Machine-learning estimates, not calculations

## P63/mmc Hf(0001) on Pm-3m TmIn3(111)
surrogate r2SCAN+rVV10 results
work of separation: 2.96 J/m²

## cubic NbRh$_{3}$(100) on a tetragonal HfGeO$_{4}$(001) substrate
surrogate r2SCAN+rVV10 results
remark: this method failed a lab check: work of separation
work of separation: 2.11 J/m²

## Fm-3m Cu(100) on P4/nmm LaCuOS(001)
surrogate r2SCAN+rVV10 results
remark: this method failed a lab check: work of separation
work of separation: 1.89 J/m²

## tetragonal Pt$_{2}$Si(112) on a monoclinic TiO(201) substrate
surrogate r2SCAN+rVV10 results
work of separation: 2.86 J/m²

## P-4m2 InGaAs2(001) [zincblende (100)] on F-43m CuI(100)
surrogate r2SCAN+rVV10 results
work of separation: 1.09 J/m²

## Pnma TiB(001) on Pm-3m LaSn3(100)
surrogate r2SCAN+rVV10 results
work of separation: 2.75 J/m²

## tetragonal Hf$_{2}$Ge(112) on a cubic TbZn(100) substrate
surrogate r2SCAN+rVV10 results
work of separation: 3.08 J/m²

## tetragonal Nb$_{5}$Te$_{4}$(100) on a rhombohedral Bi$_{4}$Se$_{3}$(0001) substrate
surrogate r2SCAN+rVV10 results
work of separation: 0.28 J/m²

## cubic ZrRu(100) on a tetragonal WSi$_{2}$(101) substrate
surrogate r2SCAN+rVV10 results
work of separation: 5 J/m²

## cubic NbIr$_{3}$(110) on a tetragonal NbRu(101) substrate
surrogate r2SCAN+rVV10 results
work of separation: 5.63 J/m²

## cubic ScSe(100) on a tetragonal BaWO$_{4}$(112) substrate
surrogate r2SCAN+rVV10 results
remark: this method failed a lab check: work of separation
work of separation: 0.82 J/m²

## monoclinic HfSe$_{3}$(001) on a cubic KH(100) substrate
surrogate r2SCAN+rVV10 results
work of separation: 0.32 J/m²

## TaN(10-11) [P-62m] on a rhombohedral CaCN$_{2}$(01-12) substrate
surrogate r2SCAN+rVV10 results
remark: this method failed a lab check: work of separation
work of separation: 1.13 J/m²

## cubic K(111) on a cubic TiRu(111) substrate
surrogate r2SCAN+rVV10 results
work of separation: 1.32 J/m²

## hexagonal Ru(0001) on a hexagonal BeO(0001)A substrate
surrogate r2SCAN+rVV10 results
remark: this method failed a lab check: work of separation
work of separation: 1.76 J/m²

## Pa-3 PtAs2(110) on Fm-3m SnF3(110)
surrogate r2SCAN+rVV10 results
work of separation: 0.63 J/m²

## antifluorite Ir2P(110) on hexagonal BaNiO3(10-10)
surrogate r2SCAN+rVV10 results
remark: this method failed a lab check: work of separation
work of separation: 0.6 J/m²

## tetragonal MoO$_{2}$(001) on a hexagonal TaGe$_{2}$(10-11) substrate
surrogate r2SCAN+rVV10 results
work of separation: 1.52 J/m²

## cubic Ni(111) on a cubic TmIn$_{3}$(100) substrate
surrogate r2SCAN+rVV10 results
work of separation: 3.03 J/m²

## cubic ZrB$_{12}$(100) on a rhombohedral Ga$_{2}$O$_{3}$(01-12) substrate
surrogate r2SCAN+rVV10 results
remark: this method failed a lab check: work of separation
work of separation: 2.93 J/m²

## Be(0001) on VN(110) (rock salt structure)
surrogate r2SCAN+rVV10 results
remark: this method has passed no lab check, and failed one on pairs that react
work of separation: 3.07 J/m²

## La(111)/ReB$_{2}$(10−10) stack
surrogate r2SCAN+rVV10 results
remark: this method has passed no lab check, and failed one on pairs that react
work of separation: 3.54 J/m²

## tetragonal Cu$_{2}$CdSnS$_{4}$(001) on a cubic GaP(100) substrate
surrogate r2SCAN+rVV10 results
work of separation: 1.17 J/m²

## cubic Ta(110) on a tetragonal PbTiO$_{3}$(100) substrate
surrogate r2SCAN+rVV10 results
remark: this method failed a lab check: work of separation
work of separation: 2.61 J/m²